Estimates, from a fitted model

# ML-estimated enthalpy of formation [eV/atom]
Dy3PaO7 is -3.9
AlCu2Ni15Th3Ti is -0.38
U1.57Ge1.43O6 is -2.9
ThCo3 is -0.20
Li2UH2O5 is -2.3
Am3Sc2F15 is -4.2
UWO6 is -2.7
ThAl0.48Ir1.52 is -1.0
NpLi4H5 is -0.44
Cs2Rb6PaCr2F19 is -3.3
ThGeS4 is -1.4
PoS is -0.03
ThCo2 is -0.25
NdU16O44 [R-3] is -3.4
UAg4O5 is -1.4
Cs2Na3U2PO11 is -2.8
Pa2RhBr13 is -1.3
ThBrN is -2.2